| Crystal | Symmetry | Method | K/G |
|---|---|---|---|
| CoSb(PO4)2 | P-1 | ML-r²SCAN+U | 1.180 |